Estimated by a model fitted to DFT

[ML-HSE] monoclinic HfO2 (P2_1/c, no. 14), Hf-site vacancy complexed with La at the Hf position: binding energy Eb for (La_Hf–V_Hf)⁰ formed from La_Hf⁻ + V_Hf⁺ (> 0 is attractive) = 1.34 eV
[estimated HSE] 4H-SiC, Cl interstitial defect complexed with Be at the Si position: binding energy Eb for (Be_Si–Cl_i)⁰ formed from Be_Si⁻ + Cl_i⁺ (> 0 is attractive) = 2.26 eV
[surrogate HSE] gallium nitride (GaN), K interstitial defect complexed with Cd at the Ga position (remark: shallow levels aren't counted): trap depth Ec − Et (0/+) = 3.15 eV